Surrogate-model predictions for real and hypothetical materials.

With ML-r²SCAN+U, we obtain for trigonal RbCr(SO4)2 in P-3 (remark: without LO-TO splitting) a maximum zone-center phonon frequency (no LO-TO splitting) of 1271 cm^-1.

With ML-r²SCAN, we obtain for the V_Ag^0 defect in cubic AgY2S4 in Fd-3m (silver-rich environment) a formation energy of 1.73 eV.